Predictions of a model fitted to DFT for materials that may not exist (not first-principles results).

crystal & theory & remark & density ρ [g/cm³] \\
\hline
amorphous Al-N (15 at.% N, balance Al) & ML-DFT-r2SCAN & a learned potential made the glass & 3.0 \\